Estimated by a model fitted to DFT

Q: What does ML-predicted hybrid DFT (HSE06) give for a Hf-on-Zr substitution adjacent to a Ga-on-O substitution in monoclinic ZrO₂ (P2₁/c)?
A: The E_bind (positive if bound) for Ga_O²⁻ + Hf_Zr⁰ ⇌ (Ga_O–Hf_Zr)²⁻ is 0.08 eV.

Q: What does estimated hybrid DFT (HSE06) give for antisite Si on the C sublattice adjacent to a Mn-on-C substitution in 4H-SiC?
A: The E_bind (positive if bound) for Mn_C¹⁻ + Si_C⁰ ⇌ (Mn_C–Si_C)¹⁻ is 0.13 eV.

Task: estimate the ML-hybrid DFT (HSE06) result for W on Zn's site next to Y on Zn's site in zinc-blende ZnSe (F-43m) (remark: shallow levels aren't counted).
Answer: transition level ε(1+/0) measured down from the CBM 0.38 eV

Task: estimate the ML-predicted DFT (r2SCAN) result for P interstitial migration in monoclinic HfO₂ (P2₁/c) (triply positive).
Answer: migration barrier 2.55 eV